Predictions of a model fitted to DFT for possibly hypothetical materials (not simulated directly):

Hg0.25Zn0.4375Mg0.3125S0.0625Se0.5625Te0.375/Zn0.125Cd0.25Mg0.625Se interface, pseudomorphic on InP(110)
functional: ML-HSE06 with spin–orbit coupling
remark: this method failed a lab check
conduction band offset Ec(Zn0.125Cd0.25Mg0.625Se) − Ec(Hg0.25Zn0.4375Mg0.3125S0.0625Se0.5625Te0.375): 0.35 eV

I-42m Zr3GeO8(101) on Pm-3m SrHg(110)
functional: ML-r²SCAN+rVV10
remark: this method failed a lab check
work per unit area to separate the interface into two free surfaces: 1.89 J m-2

GaSb/AlAs0.625Sb0.375 interface, pseudomorphic on InP(001)
functional: ML-HSE06 with spin–orbit coupling
remark: this method failed a lab check
conduction band offset Ec(AlAs0.625Sb0.375) − Ec(GaSb): -0.13 eV

Nb8Ge7PuF48 [Pmma, #51]
functional: ML-r²SCAN+U
formation energy: -2.98 eV atom⁻¹

ZrV2O7 [R-3]
functional: ML-r²SCAN+U+rVV10
remark: without LO-TO splitting
highest optical phonon frequency at Γ: 1042 1/cm

amorphous SiS (atomic ratio Si:S = 41:59)
functional: ML-r²SCAN+D3
remark: a learned potential made the glass
ΔEf: -0.52 eV atom⁻¹

bilayer AuSe
functional: ML-r²SCAN+rVV10
remark: this method failed a lab check
energy per unit area required to separate the layers: 0.400 J m-2

amorphous Si–Al–Sr–O–N (23.2 at.% Si, 9.1 at.% Al, 5.7 at.% Sr, 53.8 at.% O and 8 at.% N)
functional: ML-HSE06 hybrid DFT
remark: a learned potential made the glass
estimated band gap (tail states included): 4.76 eV

MgBeAl4Se4O4 [P-1, #2], evaluated at temperature T = 300 K
functional: ML-r²SCAN+rVV10
lattice thermal conductivity κ_pure of isotopically pure material: 8.9 W/mK

SrSc2F8 (strontium scandium fluoride) [C2, #5]
functional: ML-r2SCAN meta-GGA
shear modulus: 27.9 GPa

Ni3Al on amorphous HfO2
functional: ML-r2SCAN meta-GGA
remark: a learned potential made the glass; this method failed a lab check
effective metal work function: 4.09 eV

amorphous Zn67B13Y12Fe8 oxynitride with 20% N
functional: ML-r2SCAN meta-GGA
remark: a learned potential made the glass
static dielectric constant: 13.6